# A fitted model's guesses for possibly hypothetical materials (not simulated directly)

ML-DFT (r2SCAN) gives Ge$_{0.65}$Ta$_{0.23}$Hf$_{0.12}$O$_{2.12}$ glass (remark: a learned potential made the glass) a static relative permittivity ε$_{r}$ of 9.2. ML-r²SCAN+rVV10 gives Ag1 Na1 S3 Si1(201) (#20) a surface energy of 0.47 J m⁻². ML-DFT (r2SCAN) predicts that Be1 F5 Ga1(001) (#19) has an ionization energy of 10.19 eV. ML-r²SCAN+rVV10 gives tungsten titanium oxynitride glass (Ti/(W+Ti) = 0.4, N/(N+O) = 0.23) (remark: a learned potential made the glass) a density of 6.01 g cm⁻³. ML-DFT (r2SCAN) gives paired Ga-on-Zr and Zr-on-Ga antisites in Ga6 S1 Zr10 (#162) (charge: 0) a formation energy of a close antisite pair of 2.41 eV. ML-RPBE predicts that Be3 K1 Si1(0001) (#191) has a C adsorption energy (RPBE) of 3.75 eV. ML-r²SCAN+rVV10 gives Hf2VIn2O (P4/mmm) a K$_{0}$ of 123 GPa. ML-r²SCAN+rVV10 predicts that Cu1 In1 Se3 U1 (#63) (temperature: 300) has an isotopically pure average lattice thermal conductivity at room temperature (r2SCAN, BTE) of 0.88 W/m·K. ML-r²SCAN+rVV10 gives As1 Ir5(151) (#65) a work function Φ of 5.11 eV. ML-r²SCAN+rVV10 with HSE06 band edges gives KF(100) (Fm-3m) contacted by TiTc(100) (Pm-3m) (remark: this method failed a lab check) an n-type SBH of 1.38 eV. ML-DFT (r2SCAN) predicts that amorphous W82Zr13B5 (remark: a learned potential made the glass; the modulus is about 15% above a fully relaxed glass's) has an elastic modulus (E) of 191 GPa. ML-DFT (r2SCAN) gives the interface between W and diamond(110) a specific interface energy γ$_{i}$ of 4.28 J m⁻². ML-DD-RSH-CAM gives Te replacing Sb in Pt1 Sb1 Y1 (#216) (remark: further charges may be stable) a transition level ε(0/1+) measured from the VBM of 0.71 eV. ML-r²SCAN+rVV10 predicts that a Cu(111) contact to SnSe monolayer has an ideal work of separation (unrelaxed) of 1.11 J m⁻². ML-DFT (r2SCAN) gives Ag1 P3 Pt4 Sr2 (#8) a predicted VBM–CBM gap of 0.00 eV. ML-DFT (r2SCAN) gives In3 Sr8 Y2 (#65) a plasma frequency ω$_{p}$ of 1.53 eV.